ML estimates for possibly hypothetical materials (not simulated directly):

Formula & Symmetry & System & Functional & Remark & Result \\
\hline
Co$_{3}$MoTeO$_{8}$ & P2$_{1}$/m & - & ML-HSE06 & - & predicted band gap 3.08 eV \\
Ge$_{7}$MoH$_{32}$ & R3m & - & ML-HSE06 & - & predicted band gap 3.73 eV \\
Zn$_{2}$NiF$_{6}$ (1 0 3) surface & C2/m & from the bulk band edges & ML-r2SCAN+U & - & ionization energy 8.45 eV \\
orthorhombic TlF(100)/orthorhombic Rb$_{2}$S$_{3}$(010) heterostructure & - & - & ML-r2SCAN+rVV10 with HSE06 band edges & - & valence offset (film less substrate) -1.71 eV \\
Rb$_{3}$CuO$_{2}$F$_{2}$ (0 1 1) surface & Cmcm & - & ML-r2SCAN+rVV10 & - & surface energy 0.37 J/m2 \\
Sr$_{6}$Ca$_{2}$Mg$_{3}$Ga$_{12}$Si$_{12}$ & P4/mmm & - & ML-r²SCAN & - & energy of formation -0.37 eV/atom \\
Sr$_{2}$Ti$_{4}$O$_{9}$F$_{2}$ & C2/m & - & ML-r²SCAN & - & static permittivity 38.6 \\
Se-Te-Si-As glass (14 at.% Te, 12 at.% Si and 8 at.% As, balance Se) & - & - & ML-r2SCAN+rVV10 & a learned potential made the glass & formation energy -0.12 eV/atom \\
H-C-Fe-Ti glass (25 at.% C, 18 at.% Fe and 14 at.% Ti, balance H, 2.373 g/cm3) & - & - & ML-r2SCAN+rVV10 & a learned potential made the glass & formation energy 0.09 eV/atom \\
CuGa$_{2}$AsS$_{2}$ & I-4m2 & magnesium substituting for copper & ML-HSE06 & further charges may be stable & transition level above valence band (+1/0) 1.13 eV \\
Pd in W at 650 K & - & - & ML-r²SCAN & - & free energy of segregation to grain boundaries -1.50 eV \\
ThK$_{2}$F$_{6}$ & No. 63 & - & ML-HSE06 & - & predicted band gap 9.01 eV \\
Sn$_{2}$C & Pma2 & - & ML-r²SCAN & - & energy of formation 0.11 eV/atom \\
SiYON glass (23.6 at.% Si, 13.2 at.% Y, 55.6 at.% O and 7.6 at.% N) & - & - & ML-r²SCAN & a learned potential made the glass & formation energy -2.99 eV/atom \\
La$_{4}$GeTe$_{2}$S & P2/m & - & ML-r²SCAN & - & energy of formation -1.84 eV/atom \\
a-Zr$_{0.6}$Mg$_{0.4}$O$_{1.6}$/GaN & - & - & ML-r2SCAN with hybrid band edges & a learned potential made the glass; this method failed a lab check & electron barrier 1.54 eV \\